Estimates, from a fitted model

Update: K₄Nd₂CdCl₁₁.₈F₀.₂ [No. 166] ML-estimated formation enthalpy is -2.4 eV atom⁻¹. Update: Cu3 Pt1 Ta4 ML-estimated formation enthalpy is 0.11 eV atom⁻¹. Update: BaCe₀.₈₈La₀.₁₂O₂.₉₇₅ ML-estimated formation enthalpy is -3.5 eV atom⁻¹.